Sc2Ag3Ba in Cmcm was studied in ML-r²SCAN, where its Im ε_inter at ħω = 2 eV equals 11.8.
Fe2Al6Nb6Sc3Ge6 in Pmm2 was studied in ML-r²SCAN, where its Im ε_inter at ħω = 2 eV equals 22.3.
Sr2CaB2 in P4/mbm was studied in ML-r²SCAN, where its Im ε_inter at ħω = 2 eV equals 5.97.
MoLaAsO in P4/nmm was studied in ML-r²SCAN, where its Im ε_inter at ħω = 2 eV equals 12.1.
MoCo2FeScLa in P4mm was studied in ML-r²SCAN, where its Im ε_inter at ħω = 2 eV equals 28.4.
Within ML-r2SCAN+rVV10, Pd2AlGeTe4 in I-42m is found to have an Im ε_inter at ħω = 2 eV of 8.4.
Within ML-r²SCAN, Ca3TbGe8Rh8 in I4/mmm is found to have an Im ε_inter at ħω = 2 eV of 15.2.
Within ML-r²SCAN, PtPd2Co in P4mm is found to have an Im ε_inter at ħω = 2 eV of 21.1.